Rough figures, taken from calculations and perturbed at random

| Compound | Symmetry | Case | Theory | Remark | Result |
|---|---|---|---|---|---|
| 3C-carborundum | - | B_Si–Al_Si pair | approximate DFT-HSE06 | Al_Si(0) may not be converged | Eb (EF at the VBM, positive means attraction) -0.07 eV |
| θ-aluminum(III) oxide | - | V_Al-mediated Ca_Al diffusion, 4- charge state | approximate DFT-HSE06 | r2SCAN's barrier changed by +0.33 eV from the smaller supercell to the larger, so it may not be converged in the cell's size | migration barrier height along [0 1 0] 3.41 eV |
| monoclinic hafnium(IV) oxide | P2_1/c | Sc_Hf–Nb_Hf pair | approximate DFT-HSE06 | - | Eb (Nb_Hf⁰ + Sc_Hf⁻ ⇌ (Nb_Hf–Sc_Hf)⁻, positive means attraction) -0.11 eV |
| α-gallium mononitride | - | Zn_Ga–Be_Ga pair | approximate DFT-HSE06 | the host may rearrange around Be_Ga–Zn_Ga(+1) | Eb (Be_Ga⁰ + Zn_Ga⁰ + h⁺ ⇌ (Be_Ga–Zn_Ga)⁺, positive means attraction) 1.03 eV |
| quartz (silicon(IV) oxide) | P3_221 | Li_i–C_Si pair | approximate DFT-HSE06 | C_Si–Li_i can rearrange into a lower defect | (0/−) level relative to the valence band maximum 5.63 eV |
| monoclinic ZrO2 | P21/c | C on O's site next to Ca on Zr's site | approximate DFT-HSE06 | the host may rearrange around C_O–Ca_Zr(+2); the host may rearrange around C_O–Ca_Zr(+1) | (2+/+) level relative to the valence band maximum 2.93 eV |